Estimates, from a fitted model

# ML-estimated incompressibility [GPa]; ML-estimated Debye characteristic temperature [K]; ML-estimated tensile modulus [GPa]
Sn0.6Sb0.4O2: 177 500 226
NaNb2As3O13: 51 400 86
BaLu6Ti2NiS15: 69 280 90
NbSi12: 112 580 186
CaFe4As12: 120 400 182
Ti2HoSi4: 127 550 221
LaCo4Sb12: 92 300 145
ZnTe0.8O0.2: 60 230 65
AlGeMg: 61 330 73
Ti6SiPdC4: 183 640 286
Ga2Ti4MnCr: 129 380 151
NaTmSe2 (R-3m): 42.8 250 67
Zr1.44Ru2Sn1.56: 172 330 202
Ti3Mg: 86 420 120
Co5C6O11N3H8S2: 35.2 350 48.2
NdPrO3: 138 380 153